According to ML-r²SCAN+rVV10, H$_{4}$O$_{3}$P$_{2}$ (space group P$\bar{4}$2$_{1}$m) has a c-axis hole mass m$_{h}$,c of 5.3 m_e.
At the ML-r²SCAN level, PdY$_{3}$Zn$_{8}$ (space group R3m) shows an absorptive part ε$_{2}$ of the interband dielectric function averaged from 800 to 2500 nm of 50.8.
At the ML-r²SCAN level, Co4Ir3 (space group Immm) shows a d ln μ/d ln V of the magnetic moment μ of 1.05.
At the ML-r²SCAN level, AuHf$_{2}$Sb$_{2}$V (space group P$\bar{1}$) shows a λ × ρ$_{0}$ of 39.6 ×10⁻¹⁶ Ω m².